Surrogate-model predictions

crystal, symmetry, case, theory, remark, result
sinoite (Si2N2O), -, Ga_O-As_O pair, surrogate HSE06 hybrid DFT, shallow levels aren't counted, ε(2−/3−) − Ev 5.73 eV
h-BN, -, Y_B-N_B pair, surrogate HSE06 hybrid DFT, -, association energy for N_B• + Y_B• -> (N_B-Y_B)•• (positive means attraction) 1.26 eV
MgO, Fm-3m, "vacancy-assisted diffusion of substitutional As on Mg sites, rock-salt, singly negative", ML-estimated HSE06 hybrid DFT, -, migration barrier 2.42 eV
α-quartz SiO2, P3221, interstitial Cu next to interstitial Li, ML-estimated HSE06 hybrid DFT, -, association energy for Cu_i′ + Li_i• -> (Cu_i-Li_i)× (positive means attraction) 1.95 eV
anatase TiO2, I41/amd, Na on Ti's site next to Zn on Ti's site, surrogate HSE06 hybrid DFT, -, association energy for Na_Ti× + Zn_Ti′′ -> (Na_Ti-Zn_Ti)′′ (positive means attraction) 0.69 eV
Si, Fd-3m, "migration of the Be interstitial, diamond-cubic, net charge 0", ML-predicted r2SCAN meta-GGA, -, migration barrier 0.62 eV
zinc-blende AlAs, -, Ti_Al-Te_As pair, ML-HSE06 hybrid DFT, shallow levels aren't counted, ε(2+/1+) − Ev 0.46 eV
Y2O3, Ia-3, "migration of the I interstitial, bixbyite, singly positive", ML-predicted HSE06 hybrid DFT, -, migration barrier 1.41 eV